monoclinic AsS$_2$(100) on a cubic CsPbCl$_3$(110) substrate; ML-r2SCAN+rVV10 with HSE06 band edges; valence band step from CsPbCl$_3$ to AsS$_2$ -0.8 eV
Fd-3m ZnAl2O4(110) on Pna21 LiB3O5(100); ML-r2SCAN+rVV10 with HSE06 band edges; valence band step from LiB$_3$O$_5$ to ZnAl$_2$O$_4$ 0.9 eV
tetragonal ZnCN$_2$(110) on a cubic InAs(110) substrate; ML-r2SCAN+rVV10 with HSE06 band edges; valence band step from InAs to ZnCN$_2$ -1.8 eV
monoclinic SrGa$_4$O$_7$(100) on a hexagonal SrIn$_2$P$_2$(0001) substrate; ML-r2SCAN+rVV10 with HSE06 band edges; valence band step from SrIn$_2$P$_2$ to SrGa$_4$O$_7$ -2.9 eV
P-3m1 MgO2H2(0001) on P42/nmc HgI2(001); ML-r2SCAN+rVV10 with HSE06 band edges; valence band step from HgI$_2$ to MgO$_2$H$_2$ 0.5 eV
barium hexafluorostannate (011̄2) [R3̄]/yttrium fluoride (111) [Pnma] stack; ML-r2SCAN+rVV10 with HSE06 band edges; valence band step from YF$_3$ to BaSnF$_6$ -0.4 eV
tetragonal SnO$_2$(100) on a trigonal Te(10$\bar{1}$0) substrate; ML-r2SCAN+rVV10 with HSE06 band edges; valence band step from Te to SnO$_2$ -3.3 eV
orthorhombic Rb$_2$Se$_3$(010) on a tetragonal SnO$_2$(100) substrate; ML-r2SCAN+rVV10 with HSE06 band edges; valence band step from SnO$_2$ to Rb$_2$Se$_3$ 2.4 eV